Compound & Space group & System & Functional & Remark & Result \\
\hline
rhombohedral LaKSe2 & R-3m, No. 166 & at 300 K & ML-r²SCAN+rVV10 & - & CV/V 1.26 MJ/(m³ K) \\
monoclinic W3RhLuCa3O16 & C2/m, No. 12 & - & ML-DFT (r2SCAN) & - & estimated logarithmic volume derivative of the minimum direct bandgap 0.40 eV \\
rhombohedral CaBaTe2 & R-3m, No. 166 & at 300 K & ML-r²SCAN+rVV10 & - & lattice contribution to the thermal conductivity with 100 nm grains 3.26 W m⁻¹ K⁻¹ \\
monoclinic Na2HfP2O8 & Cc, No. 9 & - & ML-DFT (r2SCAN) & - & density of states effective mass of holes 10.1 m_0 \\
tetragonal GaZn3Rh4 & I4/mmm, No. 139 & - & ML-DFT (r2SCAN) & - & interband ε2 at 1.25 eV 9.4 \\
RbAuI2Br & C2/m & - & ML-r²SCAN+rVV10 shifted to the HSE06 gap & - & E_onset (direct absorption, α = 10/μm) 0.97 eV \\
amorphous Ge17Sb32Se48Te3 & - & - & ML-r²SCAN+rVV10 & a learned potential made the glass & average nearest-neighbor bond length 2.608 Å \\
Cu3InAl2 & P4/mmm & - & ML-DFT (r2SCAN) & - & Ranganathan–Ostoja-Starzewski anisotropy index 2.09 \\
orthorhombic Zn3Y2Si & Fmmm, No. 69 & - & ML-DFT (r2SCAN) & - & interband ε2 at 2 eV 12.0 \\
BaNiF6(10-10) [R-3m] deposited on TaON(100) [P21/c] & - & - & ML-r²SCAN+rVV10 & - & interface dipole -0.03 eV \\
monoclinic Ru2AlMnCa4Ba2 & Pm, No. 6 & - & ML-DFT (r2SCAN) & - & μ0M 0.028 T \\
tetragonal AgRhEu2C & P4/mmm, No. 123 & - & ML-DFT (r2SCAN) & - & reflectance at a wavelength of 650 nm 46.3 % \\